Estimated by a model fitted to DFT

1. C2/m MgMoO4(110) on P42/mnm GeO2(101): ML-predicted r2SCAN+rVV10 work of separation 1.07 J/m²
2. cubic HfRu(110) on a tetragonal SnO2(100) substrate: ML-predicted r2SCAN+rVV10 (remark: this method failed a lab check: work of separation) work of separation 4.54 J/m²
3. Pm-3m TbMg(110) on Cmcm BaZnOS(110): ML-predicted r2SCAN+rVV10 (remark: this method failed a lab check: work of separation) work of separation 2.22 J/m²
4. hexagonal LiPd(10-10) on a tetragonal Mo5Si3(110) substrate: ML-predicted r2SCAN+rVV10 work of separation 3.58 J/m²